# Surrogate-model predictions

ordered Cs₀.₅K₀.₅CdSb (P-3m1) was studied in ML-r2SCAN+SOC, where its conduction spin splitting equals 0.0 meV.
Ni8Zn2Zr (C2/m) was studied in ML-r2SCAN, where its resistivity times mean free path along worst axis equals 16.8 ×10⁻¹⁶ Ω m².
Cr₃RhGe₄ (P2/m) was studied in ML-r2SCAN, where its net magnetic moment equals 0.001 μB per atom.
Within ML-r2SCAN, Ti2Pt3Au (P4mm) is found to have a rms Fermi velocity of 5.02 ×10⁵ m/s.
Within ML-r2SCAN, Ba2NiZn2P3 (P63/mmc) is found to have a states at Fermi level with spin-orbit coupling of 0.313 per eV per atom.
Within ML-r2SCAN, Sc₄OBr₆ (P6₃mc) (T/K = 300) is found to have a frequency below which heat is carried (50%) of 35.5 cm-1.
Within ML-r2SCAN, ScRuB₄ (Pbam) is found to have a bulk over shear modulus of 1.31.
YInZn (P6₃/mmc) was studied in ML-r2SCAN, where its sunlight absorbed by an opaque piece equals 45.3 %.